Estimated by a model fitted to DFT

orthorhombic NiGe(101) on cubic LaZn(110) / estimated r2SCAN+rVV10 / work of separation 2.64 J m⁻²
Al-terminated 211 MAX-structured Ti$_2$AlN(0001)/Mo(110) interface / estimated r2SCAN+rVV10 (remark: this method has passed no lab check, and failed one on pairs that react) / work of separation 4.63 J m⁻²
hexagonal TiB$_2$(10$\bar{1}$2) on fcc Cu(110) / estimated r2SCAN+rVV10 / work of separation 3.61 J m⁻²
bcc Ta(100) on trigonal SiO$_2$(10$\bar{1}$1) / estimated r2SCAN+rVV10 (remark: this method failed a lab check: work of separation) / work of separation 3.18 J m⁻²
Pm-3m CoGa(111) on Fm-3m Co(111) / estimated r2SCAN+rVV10 / work of separation 4.02 J m⁻²
N-terminated ε-Fe2N-structured Ta$_2$N($\bar{1}$2$\bar{1}$1)/Mo(110) interface / estimated r2SCAN+rVV10 (remark: this method has passed no lab check, and failed one on pairs that react) / work of separation 4.35 J m⁻²
P63mc InN(11-20) on P-4m2 AlInAs2(001) [zincblende (100)] / estimated r2SCAN+rVV10 / work of separation 1.57 J m⁻²
I4/m Ba2CaWO6(110) on P4/nmm SmSF(001) / estimated r2SCAN+rVV10 / work of separation 0.88 J m⁻²